Approximate values from a learned model (not first-principles results)

We ran ML-r²SCAN on BaMg4Ge2 (Cmmm, orthorhombic) and found that its ħω_p is 4.10 eV.